{"compound": "Ce3 Ga1 Mn1 Te7", "space_group": "P6_3", "system": "absolute temperature 300 K", "method": "ML-r2SCAN meta-GGA", "frequency below which heat is carried (90%) [cm-1]": 62.4}
{"compound": "Al2 Mg3 O12 Si3", "space_group": "Ia-3d", "system": "Cu-for-Mg substitution, under the most favorable growth conditions for the defect", "method": "ML-r2SCAN with HSE06 band edges", "remark": "further charges may be stable", "formation energy with Fermi level at valence band top (charge +1) [eV]": -0.66}